Surrogate-model predictions

Task: estimate the ML-predicted r²SCAN+rVV10 result for a MoC(11-20)/ScAl3(110) stack.
Answer: interface separation energy 3.17 J m⁻²

Q: What does ML-predicted r²SCAN+rVV10 give for Fm-3m Ca(110) on I41/a BaWO4(001) (remark: this method failed a lab check: work of separation)?
A: The interface separation energy is 0.75 J m⁻².